All results below come from a machine-learned surrogate that estimates what the named method would give; none is a calculation or measurement. Some random noise has been added.

Here the binding energy (positive if they attract) (between neutral defects) for Bi on Si's site next to Pd on Ge's site in zinc-blende SiGe (F-43m, an ordered alloy) is given by surrogate hybrid DFT (HSE06) as 1.60 eV.
The predicted binding energy (positive if they attract) (between neutral defects) for an interstitial Nb atom neighboring an interstitial Cl atom in α-germanium, using surrogate hybrid DFT (HSE06), is about 0.2 eV.
Modelling an interface between Ag (fcc) and Ge(100) containing Ga on the Ge sublattice (remark: an idealized interface) with surrogate DFT (r2SCAN), one finds that the segregation energy (negative when the best interface site is more stable than a site inside the semiconductor) is -0.6 eV.
Estimated dopant segregation energy (best interface site relative to the semiconductor interior, negative if the interface is preferred) for substitutional S at the interface that Si(110) forms with Re (remark: an idealized interface) (surrogate DFT (r2SCAN)): -2.4 eV.
The binding energy (neutral pair from neutral constituents, energy cost of separating the pair) obtained with surrogate hybrid DFT (HSE06) for a vacancy–Au defect pair (Vac_O–Au_Si) in hafnon (hafnium silicate) is 6.3 eV.
Question: For a film of Al(111) on TaSi2(11-21) with 8.7e14 atoms/cm² of Cl at the interface (remark: this method has passed no lab check, and failed one on pairs that react), what is the relaxed work of separation (impurity left on the energetically preferred surface) in surrogate r2SCAN+rVV10? Answer: 0.7 J/m2.
The surrogate hybrid DFT (HSE06) binding energy (positive if they attract) (between neutral defects) for the (Nb_{i} + W_{La}) complex in rhombohedral perovskite AlLaO3 is about 5.9 eV.
Surrogate hybrid DFT (HSE06) neutral binding energy (referenced to the two isolated neutral defects, positive if pairing is favoured) for Ba at a site normally held by Te and O substituting for Mo side by side in 1L-MoTe2: about 2.8 eV.
Based on surrogate hybrid DFT (HSE06), the binding energy (positive if they attract) (between neutral defects) for a nearest-neighbor Vac_As–Pd_i pair in cubic GaAs is estimated at 3.1 eV.
Surrogate hybrid DFT (HSE06) binding energy (neutral defects, energy released on pairing) for a Cl-on-O substitution complexed with a Si-on-O substitution in monoclinic ZrO2 (P21/c): about 2.2 eV.
According to surrogate hybrid DFT (HSE06), the binding energy Eb (positive = bound) for neutral defects for a Hf–N defect pair (Hf_Ge–N_Si) in zinc-blende Si0.5Ge0.5 (F-43m, ordered mixed crystal) equals 2.7 eV.
The surrogate DFT (r2SCAN) number for the relaxed separation energy per unit area of the Rh(111)-on-CoSi(001) interface carrying P at 0.40 monolayer coverage (remark: not checked against measurements) is about 2.02 J/m2.
For As on Se's site next to interstitial H in zinc-blende ZnSe (F-43m), we find the surrogate hybrid DFT (HSE06) binding energy (positive if they attract) (between neutral defects) to be 3.2 eV.
The binding energy (positive if they attract) (between neutral defects) for the P_{O}-V_{O} associate in rutile SnO2, according to surrogate hybrid DFT (HSE06), is 2.2 eV.
Note on Ag(001) on WSi2(001) with Cl impurities at 1.2e15 cm⁻² where the two meet (remark: not checked against measurements): work of separation (relaxed separated slabs minus the joined interface, per unit area, with the impurity on its preferred side) with surrogate DFT (r2SCAN) is 0.73 J/m2.
The surrogate hybrid DFT (HSE06) functional places the neutral-interstitial binding energy for germanium containing an extra Li atom between lattice sites attached to the vacancy-centred Al4V cluster at about 1.34 eV.
